Estimates from a network trained on simulations for materials that may not exist (not calculations)

According to ML-r²SCAN, a neutral Nd vacancy in CaNdYIn11Ru (space group P-3m1) (Nd-rich) has a defect formation energy of 2.85 eV.
According to ML-r²SCAN, a neutral Pd vacancy in PdGaIn (space group C2/m) (Pd-rich) has a defect formation energy of 1.58 eV.
At the ML-r²SCAN level, a neutral phosphorus monovacancy in Mg₃₅P (space group P6̄m2, No. 187) (P-rich) shows a defect formation energy of 2.17 eV.
At the ML-HSE level, a neutral oxygen monovacancy in C₁₃H₁₅ClN₂O (space group C2/c, No. 15) (O-rich) shows a defect formation energy of 3.12 eV.
At the ML-r²SCAN level, a neutral tantalum monovacancy in Ta₇GdO₁₉ (space group P6̄c2, No. 188) (Ta-rich) shows a defect formation energy of 15.48 eV.
At the ML-r²SCAN level, a neutral manganese monovacancy in Co₃MnB₂ (space group Fmm2, No. 42) (Mn-rich) shows a defect formation energy of 1.88 eV.
According to ML-r²SCAN, a neutral iridium monovacancy in Bi₆IrRh (space group Pm, No. 6) (Ir-rich) has a defect formation energy of 1.01 eV.
At the ML-r²SCAN level, a neutral Ag vacancy in TlAgZrS3 (space group Cmcm) (Ag-rich) shows a defect formation energy of 0.69 eV.
According to ML-r²SCAN, a neutral calcium monovacancy in DyCa₄O₅ (space group R3̄m, No. 166) (Ca-rich) has a defect formation energy of 1.37 eV.
At the ML-r2SCAN+D4 level, a neutral tellurium monovacancy in Hf₃ScTe₃ (space group R3̄m, No. 166) (Te-rich) shows a defect formation energy of 3.66 eV.
At the ML-r2SCAN+rVV10 level, a neutral tellurium monovacancy in Ni₂InTe₄ (space group R3̄m, No. 166) (Te-rich) shows a defect formation energy of 1.53 eV.
According to ML-r2SCAN+U, a neutral oxygen monovacancy in Rh₅Ni₃Co₂Li₅O₂₀ (space group P2, No. 3) (O-rich) has a defect formation energy of 1.49 eV.
At the ML-r2SCAN+rVV10 level, a neutral selenium monovacancy in ordered Hg₀.₂₅Zn₀.₇₅Se (space group Pmn2₁, No. 31) (Se-rich) shows a defect formation energy of 2.15 eV.
At the ML-r²SCAN level, a neutral magnesium monovacancy in Ga₇MgCa₂ (space group P3̄1m, No. 162) (Mg-rich) shows a defect formation energy of 0.81 eV.
At the ML-r²SCAN level, a neutral yttrium monovacancy in Y₂SiCo (space group P4/nmm, No. 129) (Y-rich) shows a defect formation energy of 2.44 eV.
According to ML-r²SCAN, a neutral N vacancy in YTiN2 (space group R-3m) (N-rich) has a defect formation energy of 3.62 eV.
At the ML-r²SCAN level, a neutral oxygen monovacancy in Na₃SbO₄ (space group C2/c, No. 15) (O-rich) shows a defect formation energy of 3.68 eV.
According to ML-r²SCAN, a neutral aluminum monovacancy in Al₂Sc₄O₉ (space group P2₁/c, No. 14) (Al-rich) has a defect formation energy of 11.54 eV.
According to ML-r2SCAN+rVV10, a neutral copper monovacancy in Cu₂Se₉ (space group C2/c, No. 15) (Cu-rich) has a defect formation energy of 0.81 eV.
At the ML-r2SCAN+rVV10 level, a neutral Bi vacancy in CaPbBi (space group P4/nmm) (Bi-rich) shows a defect formation energy of 0.94 eV.
According to ML-r²SCAN, a neutral Al vacancy in ScPt5Al2 (space group I4/mmm) (Al-rich) has a defect formation energy of 2.55 eV.
According to ML-r²SCAN, a neutral barium monovacancy in Fe₂Ga₂Mn₃Ba₃Si₅ (space group Amm2, No. 38) (Ba-rich) has a defect formation energy of 2.81 eV.
According to ML-r²SCAN, a neutral germanium monovacancy in GeO₂ (space group Immm, No. 71) (Ge-rich) has a defect formation energy of 11.24 eV.
At the ML-r²SCAN level, a neutral gallium monovacancy in Ga₂Mn₃Zn₃ (space group Pmmm, No. 47) (Ga-rich) shows a defect formation energy of 1.36 eV.
At the ML-r²SCAN level, a neutral In vacancy in Zr3In (space group Pm-3n) (In-rich) shows a defect formation energy of 3.85 eV.
At the ML-r²SCAN level, a neutral O vacancy in ZnO (space group Cmcm) (O-rich) shows a defect formation energy of 3.93 eV.
At the ML-r²SCAN level, a neutral platinum monovacancy in Pt₈PdY₃ (space group R3m, No. 160) (Pt-rich) shows a defect formation energy of 1.59 eV.
According to ML-r²SCAN, a neutral cerium monovacancy in Hf₂Ce₂O₅Se₂ (space group I4/mmm, No. 139) (Ce-rich) has a defect formation energy of 5.04 eV.
According to ML-r2SCAN+U, a neutral Mn vacancy in SnMnF4 (space group Cmc21) (Mn-rich) has a defect formation energy of 4.97 eV.
At the ML-r²SCAN level, a neutral N vacancy in LaYAm2N4 (space group R-3m) (N-rich) shows a defect formation energy of 1.98 eV.
According to ML-r2SCANh, a neutral nitrogen monovacancy in C₄H₃CuI₂N₂ (space group P2₁2₁2₁, No. 19) (N-rich) has a defect formation energy of 2.08 eV.
At the ML-GGA-PBEsol level, a neutral antimony monovacancy in SbSn (space group P6₃/mmc, No. 194) (Sb-rich) shows a defect formation energy of 1.38 eV.